| formula | symmetry | system | theory | remark | result |
|---|---|---|---|---|---|
| Mo2 O7 Sr3 | Fmmm | - | ML-HSE06 | - | electronic permittivity 5.40 |
| amorphous Si74Pd16Sr10 oxide | - | - | ML-r2SCAN+rVV10 | a learned potential made the glass | density 2.97 g/cm³ |
| (PF4)(BF4) | Pbcm | - | ML-r2SCAN+rVV10 | - | formation energy -2.90 eV/atom |
| Ce1 N2 Ra1 | P6_3/mmc | substitutional C impurity at the N site | ML-r2SCAN with HSE06 band edges | further charges may be stable | transition level above valence band (0/-1) 0.89 eV |
| Lu5 Mg4(110) slab | I4/m | - | ML-RPBE | - | adsorption energy of S by RPBE -3.35 eV |
| Ge3 Nd2 O9 | P-1 | substitutional Fe impurity at the Nd site, at the defect's most favorable μ limit | ML-r2SCAN with HSE06 band edges | further charges may be stable | formation energy with Fermi level in mid gap 1.60 eV |
| ordered In0.5Ga0.5As | P-4m2 | substitutional Cr impurity at the In site | ML-r2SCAN+rVV10 with HSE06 band edges | further charges may be stable | transition level above valence band (0/-1) 0.56 eV |
| Cu1 O2 Tm1 | R-3m | - | ML-r2SCAN | - | mean lattice thermal conductivity with one isotope of each element at 300 K by the Boltzmann equation in r2SCAN 21.6 W/(m K) |
| K2BeSiO4 | I-4 | - | ML-r2SCAN+rVV10 | - | bulk modulus 95 GPa |
| Ca8 S1 Se1 Te6 | R3m | - | ML-DD-RSH-CAM with spin-orbit coupling | - | estimated band gap 2.94 eV |
| ScTa4C4 | P-3m1 | (02-21) surface | ML-RPBE | - | adsorption energy of O by RPBE -2.17 eV |
| Al3 Fe1 Hf1 Rh1 Ru3 Zr1 | F-43m | neutral Ru vacancy, in the ruthenium-rich limit | ML-r2SCAN | - | formation energy 1.65 eV |